Approximate values from a learned model for possibly hypothetical materials (not simulated directly).

* Co7Ge3 (C2/m): ML-r2SCAN meta-GGA Drude plasma energy (maximum over directions) 5.06 eV
* W19MoSi4 (R-3m): ML-r2SCAN meta-GGA Drude plasma energy (maximum over directions) 4.35 eV
* BrSbSi3 (I4mm): ML-r2SCAN meta-GGA Drude plasma energy (maximum over directions) 2.78 eV
* C7Au4 (Pnma, No. 62): ML-r2SCAN meta-GGA Drude plasma energy (maximum over directions) 3.48 eV
* Sr3Ag2Sn2 (Cm, No. 8): ML-r2SCAN meta-GGA Drude plasma energy (maximum over directions) 2.73 eV
* FeNi4Rh (P6/mmm, No. 191): ML-r2SCAN meta-GGA Drude plasma energy (maximum over directions) 5.21 eV
* La13Nb2Zn3Ga9Co9 (P-62m, No. 189): ML-r2SCAN meta-GGA Drude plasma energy (maximum over directions) 1.87 eV
* trinickel disulfide (Ni3S2) (Cmcm, No. 63): ML-r2SCAN meta-GGA Drude plasma energy (maximum over directions) 3.40 eV
* V5Cr4Ge (P4/mmm, No. 123): ML-r2SCAN meta-GGA Drude plasma energy (maximum over directions) 4.18 eV
* Sc8Fe2Rh (C2/m, No. 12): ML-r2SCAN meta-GGA Drude plasma energy (maximum over directions) 1.88 eV
* CoPt6Rh3 (P4/m, No. 83): ML-r2SCAN meta-GGA Drude plasma energy (maximum over directions) 5.23 eV
* Ir2Pt8Sb (C2/m, No. 12): ML-r2SCAN meta-GGA Drude plasma energy (maximum over directions) 3.63 eV
* Be3Ga4Co2Si4Ni3 (Pm, No. 6): ML-r2SCAN meta-GGA Drude plasma energy (maximum over directions) 5.20 eV
* YCoCuNb2 (I-4m2): ML-r2SCAN meta-GGA Drude plasma energy (maximum over directions) 3.76 eV
* Lu2YC (P4/mmm, No. 123): ML-r2SCAN meta-GGA Drude plasma energy (maximum over directions) 2.50 eV
* SrCaBi4 (Imm2): ML-r2SCAN meta-GGA Drude plasma energy (maximum over directions) 4.61 eV
* Sc15Mn3Fe8Rh4 (C2/m, No. 12): ML-r2SCAN meta-GGA Drude plasma energy (maximum over directions) 2.49 eV
* Zn2Cr3O8 (C2/m, No. 12): ML-r²SCAN+U Drude plasma energy (maximum over directions) 0.93 eV
* Y2ZnHg4 (P-4m2, No. 115): ML-r²SCAN+rVV10 Drude plasma energy (maximum over directions) 4.46 eV
* Mg13Ga3 (Amm2): ML-r2SCAN meta-GGA Drude plasma energy (maximum over directions) 5.11 eV
* SrIrGa2 (R-3m, No. 166): ML-r2SCAN meta-GGA Drude plasma energy (maximum over directions) 5.90 eV
* Sc4GaAuCu2 (R-3m, No. 166): ML-r2SCAN meta-GGA Drude plasma energy (maximum over directions) 4.22 eV
* ScMg6Cr6 (P212121): ML-r2SCAN meta-GGA Drude plasma energy (maximum over directions) 1.94 eV
* SrY2Ga9Pd6 (C2, No. 5): ML-r2SCAN meta-GGA Drude plasma energy (maximum over directions) 4.62 eV
* Al8ZnPd7Pt7Cl (P4/mmm): ML-r2SCAN meta-GGA Drude plasma energy (maximum over directions) 4.75 eV
* V2AgGa (P4/mmm, No. 123): ML-r2SCAN meta-GGA Drude plasma energy (maximum over directions) 4.26 eV
* TiNiPb2S4 (Fmmm): ML-r2SCAN meta-GGA Drude plasma energy (maximum over directions) 0.95 eV
* NiIr5 (Pmmn, No. 59): ML-r2SCAN meta-GGA Drude plasma energy (maximum over directions) 5.74 eV
* Lu2Co4Pd7 (Pmmm, No. 47): ML-r2SCAN meta-GGA Drude plasma energy (maximum over directions) 4.28 eV
* TiFe3Au (P-1): ML-r2SCAN meta-GGA Drude plasma energy (maximum over directions) 3.62 eV
* NbNiPt5 (P4/mmm): ML-r2SCAN meta-GGA Drude plasma energy (maximum over directions) 4.18 eV
* In3C (P21/c): ML-r2SCAN meta-GGA Drude plasma energy (maximum over directions) 5.75 eV